Crystal	Space group	Functional	Remark	Result
tetragonal CuO₃Zr	No. 139	ML-r2SCAN	-	mean electron effective mass 1.03 electron masses
interface of BiAlO₃ with Ba₀.₅Sr₀.₅Zr₀.₅Ge₀.₅O₃, coherently strained to (001)-oriented NdGaO₃	-	an ML model of a dielectric-dependent hybrid with spin–orbit coupling	this method failed a lab check	hole barrier from the first layer into the second 1.03 eV